Estimates, from a fitted model

compound | ML-estimated a-axis lattice constant [ångströms]
PrScSi [I4/mmm] | 4.232
MnPRh3 [Pm-3m] | 4.956
TaI2 [Fm-3m] | 6.50
Ba3BiTa [P63/mmc] | 7.98
AgFe6F6 [Pa-3] | 6.57
Sr1.6Ca0.4MnO2Cu1.5Se2 [I4/mmm] | 4.035
In3C [P42/mnm] | 5.737
Rb2SnGeBr6 [Pm-3m] | 7.22